Estimated by a model fitted to DFT

Compound	Symmetry	Case	Theory	Remark	Result
InGaZnO4	P2/m	nearest-neighbor pair of antimony replacing a zinc atom and substitutional nitrogen on the oxygen sublattice, an ordered alloy	ML-predicted HSE06	-	binding energy of the +1 complex 1.5 eV
cubic diamond (C)	-	substitutional N on the C sublattice paired with interstitial Fe	ML-estimated HSE06	-	pair binding energy for a Fermi level at the valence band's top -1 eV
bulk hexagonal BN	-	Se in place of one N atom paired with a Li_i interstitial	estimated HSE06	-	charge-conserving binding energy for Se_N(+1) + Li_i(+1) → Se_N–Li_i(+2) -1.08 eV
wurtzite ZnO	-	Ti(i) carrying total charge +4	ML-predicted r2SCAN	-	energy barrier for diffusion (excluding formation) 1.47 eV
4H-SiC	P63mc	substitutional S on the C site as a nearest neighbour of the As_C substitutional defect	ML-predicted HSE06	-	charge-conserving binding energy for As_C(+1) + S_C(0) + e⁻ → As_C–S_C(0) -0.01 eV
ZnTe	-	diffusing P interstitials in the +1 charge state, zinc-blende	ML-predicted r2SCAN	-	long-range migration barrier 0.53 eV
HfO2	Pca21	Sc on Hf's site next to interstitial vanadium (V, which isn't a vacancy)	ML-estimated HSE06	-	complex binding energy ((Sc_Hf-vanadium_i)^0 from Sc_Hf^- + vanadium_i^+, positive means attraction) 0.48 eV
HfZrO4	Pc	N on the O sublattice as a nearest neighbour of a single P atom replacing O, an ordered alloy	ML-HSE06	shallow levels aren't counted	ε(+6/+4) measured down from the conduction band edge 3.92 eV
bixbyite Y2O3	-	cadmium in place of one yttrium atom paired with oxygen at an yttrium site	ML-predicted HSE06	-	binding energy associated with Cd_Y(-1) + O_Y(-5) → Cd_Y–O_Y(-6) -0.85 eV
ZrSiO4	I41/amd	nearest-neighbor pair of yttrium on the silicon site and phosphorus replacing a zirconium atom	ML-HSE06	-	binding energy of the complex formed via P_Zr(+1) + Y_Si(0) → P_Zr–Y_Si(+1) 1.26 eV
θ-Al2O3	-	C on Al's site next to a vacancy of Al	ML-HSE06	shallow levels aren't counted	transition level below conduction band (-2/-4) 0.44 eV
rhombohedral perovskite LaAlO3	-	complex of molybdenum substituting for aluminum and silicon replacing an aluminum atom	ML-HSE06	-	equilibrium binding energy at the valence band's top -0.29 eV
wurtzite AlN	-	complex of an extra, interstitial Co atom and a Mn interstitial	ML-HSE06	-	binding energy for E_F pinned at the conduction band's bottom 0.89 eV
wurtzite GaN	-	Al_Ga-Si_N complex	surrogate HSE06	-	neutral binding energy -0.16 eV
rutile SnO2	-	nearest-neighbour configuration of substitutional Ca on the Sn site and Lu occupying one Sn site	ML-HSE06	-	binding energy (positive if they attract) (Fermi level at the conduction band's bottom) -0.82 eV
cubic BAs	-	substitutional Si on the As site and the Mn_i defect on neighbouring sites	estimated HSE06	-	binding energy with pair and constituents neutral 2.07 eV